Machine-learning estimates, not calculations

Task: estimate the ML-estimated r2SCAN+rVV10 result for a film of cubic HfRu(110) on tetragonal In(101).
Answer: work of separation 2.7 J/m²

Task: estimate the ML-estimated r2SCAN+rVV10 result for P42/mnm CrO2(100) on P-62m TaN(11-20).
Answer: work of separation 2.3 J/m²

Task: estimate the ML-estimated r2SCAN+rVV10 result for P-31m Ta2N(10-10) on Fd-3m LaRu2(110).
Answer: work of separation 4.2 J/m²

Q: What does ML-estimated r2SCAN+rVV10 give for a film of cubic Mo(110) on tetragonal PbTiO3(100) (remark: this method failed a lab check: work of separation)?
A: The work of separation is 2.3 J/m².

Q: What does ML-estimated r2SCAN+rVV10 give for a film of tetragonal AgYTe2(101) on cubic SrF2(111)?
A: The work of separation is 0.5 J/m².

Task: estimate the ML-estimated r2SCAN+rVV10 result for a film of cubic BP(110) on cubic PbSe(100).
Answer: work of separation 0.5 J/m²

Q: What does ML-estimated r2SCAN+rVV10 give for P4/mmm TiAl(101) on Fd-3m SrPd2(110)?
A: The work of separation is 2.8 J/m².

Task: estimate the ML-estimated r2SCAN+rVV10 result for a film of cubic VTc(100) on monoclinic Zn2V2O7(110) (remark: this method failed a lab check: work of separation).
Answer: work of separation 3.2 J/m²

Q: What does ML-estimated r2SCAN+rVV10 give for a film of orthorhombic Hf3AlN(001) on tetragonal Sr2TiO4(110) (remark: this method failed a lab check: work of separation)?
A: The work of separation is 1.6 J/m².

Task: estimate the ML-estimated r2SCAN+rVV10 result for a film of hexagonal LiPd(0001) on hexagonal Mg(0001).
Answer: work of separation 2.6 J/m²

Q: What does ML-estimated r2SCAN+rVV10 give for a film of cubic YB12(100) on cubic K(100)?
A: The work of separation is 1.3 J/m².

Task: estimate the ML-estimated r2SCAN+rVV10 result for a film of orthorhombic W2C(010) on cubic BeS(110) (remark: this method failed a lab check: work of separation).
Answer: work of separation 2.2 J/m²

Task: estimate the ML-estimated r2SCAN+rVV10 result for Fm-3m ZrC(100) on P63mc CdBr2(0001) [4H polytype] (remark: this method failed a lab check: work of separation).
Answer: work of separation 0.4 J/m²

Q: What does ML-estimated r2SCAN+rVV10 give for a film of orthorhombic CsCuO(110) on rhombohedral BaNiF6(11-20)?
A: The work of separation is 0.9 J/m².

Task: estimate the ML-estimated r2SCAN+rVV10 result for a film of cubic ThGe(100) on orthorhombic Cu3Sn(001).
Answer: work of separation 1.9 J/m²

Task: estimate the ML-estimated r2SCAN+rVV10 result for Pm-3m NdB6(111) on P-421c Pd4S(100).
Answer: work of separation 3.1 J/m²

Q: What does ML-estimated r2SCAN+rVV10 give for I41/amd YSi2(103) on P4/nmm BiOCl(001) (remark: this method failed a lab check: work of separation)?
A: The work of separation is 0.4 J/m².

Task: estimate the ML-estimated r2SCAN+rVV10 result for a film of orthorhombic ZrGe(001) on cubic Ir2P(110).
Answer: work of separation 3.2 J/m²

Q: What does ML-estimated r2SCAN+rVV10 give for a film of cubic LaPt2(110) on cubic CaF2(110) (remark: this method failed a lab check: work of separation)?
A: The work of separation is 1.2 J/m².

Task: estimate the ML-estimated r2SCAN+rVV10 result for a film of TaN(10-11) (P-62m) on tetragonal AgAlSe2(101) (remark: this method failed a lab check: work of separation).
Answer: work of separation 1.5 J/m²

Q: What does ML-estimated r2SCAN+rVV10 give for a film of cubic LaBi(100) on cubic PbTe(100) (remark: this method failed a lab check: work of separation)?
A: The work of separation is 1.1 J/m².

Q: What does ML-estimated r2SCAN+rVV10 give for a film of hexagonal NbAu2(10-11) on tetragonal SnO2(101) (remark: this method failed a lab check: work of separation)?
A: The work of separation is 2.6 J/m².

Q: What does ML-estimated r2SCAN+rVV10 give for Fm-3m Cu(100) on R3m KNO3(11-20) (remark: this method failed a lab check: work of separation)?
A: The work of separation is 0.6 J/m².

Q: What does ML-estimated r2SCAN+rVV10 give for a film of tetragonal Ni3P(110) on tetragonal RuO2(110)?
A: The work of separation is 1.7 J/m².